At the ML-r2SCAN with HSE06 band edges level, the interface between PdPb2 and AlN(10-10) (remark: this method failed a lab check) shows a Schottky barrier to the conduction band of 3.02 eV.

At the ML-HSE06 level, Co2FeSbO6 (R3, No. 146) shows an estimated E_g of 2.95 eV.

At the ML-r2SCAN level, the (010) surface of AlCrO3 (P-1) shows a valence band maximum below the vacuum level of 5.54 eV.

At the ML-r2SCAN+rVV10 with HSE06 band edges level, fluorite CaF2(110) deposited on tetragonal Ba2OTe(001) shows an E_v(film) - E_v(substrate) of -5.16 eV.

At the ML-r2SCAN level, Sn6GePbSe4S4 (Pm, No. 6) shows an electronic part of the relative permittivity at the r²SCAN level of 14.0.

According to ML-r2SCAN+rVV10 with HSE06 band edges, antifluorite Mg2Si(111) deposited on zircon-type ZrSiO4(100) has an E_v(film) - E_v(substrate) of 5.20 eV.

According to ML-r2SCAN+rVV10, YSn (Pm-3m) has a B_0 of 69 GPa.

At the ML-r2SCAN+U level, Cu2SrF9 (C2/m) shows an effective hole mass of 4.1 m0.

At the ML-r2SCAN level, Ti4Re2Ni3Pt24W8 (Cmmm, No. 65) shows a resistivity ρ at 300 K of 39.0 μΩ cm.

According to ML-HSE06, melt-quenched amorphous Si–As–Te–Se (18 at.% Si, 12 at.% As, 5 at.% Te and 65 at.% Se) (remark: a learned potential made the glass) has an estimated E_g excluding tail states of 2.47 eV.

According to ML-r2SCAN+rVV10, UAsSe (P4/nmm, No. 129) has a Drude plasma frequency of 3.84 eV.

According to ML-r2SCAN+U, the (-211) facet of Cu3(BO3)2 (P-1, No. 2) has a valence band maximum below the vacuum level of 6.21 eV.

At the ML-r2SCAN+rVV10 level, Pm-3m PdCu3(100) on Pnma TcP3(100) (remark: this method failed a lab check) shows a separation work of 2.82 J m⁻².

At the ML-r2SCAN level, the (110) surface of La12SnO20 (I23) (from the bulk band edges) shows a valence band maximum below the vacuum level of 4.78 eV.

According to ML-r2SCAN, Li2Mn(NH2)4 (P42/n, No. 86) has an effective hole mass of 12.0 m0.

At the ML-HSE06 level, BiSb3As6 (R-3m, No. 166) shows an estimated E_g of 0.00 eV.

At the ML-r2SCAN level, the (001) surface of CaCrSi2O6 (C2/c) shows an energy of fluorine adsorption with the regularized-restored SCAN (r²SCAN) functional of -1.91 eV.

According to ML-r2SCAN, the (112) facet of Ba2SiO4 (I4/mmm, No. 139) (from the bulk band edges) has a valence band maximum below the vacuum level of 3.89 eV.

At the ML-r2SCAN+rVV10 with HSE06 band edges level, substitutional silver on the scandium site in Sc2GeSe4 (Fd-3m, No. 227) (Δμ at the growth limit of lowest defect ΔH_f) (remark: further charges may be stable) shows a ΔH_f (E_F = E_VBM + E_g/2) of -0.17 eV.

According to ML-r2SCAN, amorphous Hf80Ta20 oxynitride with 50% N (remark: a learned potential made the glass) has a static k value of 25.5.

At the ML-r2SCAN+rVV10 with HSE06 band edges level, orthorhombic Sr2Ta2O7(010) deposited on tetragonal HfO2(001) shows an E_v(film) - E_v(substrate) of 0.10 eV.

According to ML-HSE06, amorphous Sb7Se87Te6 (remark: a learned potential made the glass) has an estimated E_g excluding tail states of 1.82 eV.

According to ML-r2SCAN, the (120) facet of Mg8CoGa3O9N3 (P1, No. 1) has a surface energy of 1.33 J m⁻².

At the ML-r2SCAN+U level, the (110) facet of Cs3Co2F7 (C2, No. 5) (from the bulk band edges) shows a valence band maximum below the vacuum level of 5.04 eV.